Compound  Space group  System  Method  Remark  Result
PbS2  P63mc  As on S's site  ML-r2SCAN+rVV10 with HSE06 band edges  further charges may be stable  (0/-1) acceptor level above the valence band 0.66 eV
orthorhombic PdTi₇V₈O₃₂  Fmm2  -  ML-r2SCAN+U  -  E_f -2.71 eV per atom
B₀.₅Ti₀.₅O₁.₀₇N₀.₄₆/GaN stack  -  -  ML-r2SCAN with hybrid band edges  a learned potential made the glass; this method failed a lab check  conduction band discontinuity (barrier for electrons) 1.03 eV
cubic Cr₉As₈P₄Pt₃  Pm3̄m  -  ML-DFT (r2SCAN)  -  estimated energy gap 0.00 eV
Cu2TaSi  I4/mmm  -  ML-DFT (r2SCAN)  -  estimated energy gap 0.00 eV
SrHf0.75Ge0.25O3/Ba0.5Ca0.5Zr0.25Hf0.75O3 on LSAT(001)  -  -  an ML model of a dielectric-dependent hybrid + SOC  this method failed a lab check  electron barrier from SrHf₀.₇₅Ge₀.₂₅O₃ into Ba₀.₅Ca₀.₅Zr₀.₂₅Hf₀.₇₅O₃ -0.79 eV
orthorhombic Eu₂NpIn₈Ir₂  Amm2  -  ML-DFT (r2SCAN)  -  Drude plasma frequency 2.26 eV
melt-quenched amorphous Ge₃₄Si₁₀Se₅₆  -  -  ML-hybrid DFT (HSE06)  a learned potential made the glass  estimated electronic gap not counting tail states 2.14 eV
tetragonal YScAgRhC  I4̄c2  -  ML-DFT (r2SCAN)  -  E_f -0.50 eV per atom
monoclinic Ba₃Sr₃Te₄S₂  C2/c  at 300 K  ML-r2SCAN+rVV10  -  κ_lat without phonon-isotope scattering 3.12 W/(m K)
Ca3Al2N4  C2/c  (010) surface  ML-DFT (r2SCAN)  -  E_vac − E_VBM 3.10 eV
ZnO (0001) contacted by Zr₅Ge₃  -  -  ML-DFT (r2SCAN)  -  interface energy -2.73 J/m²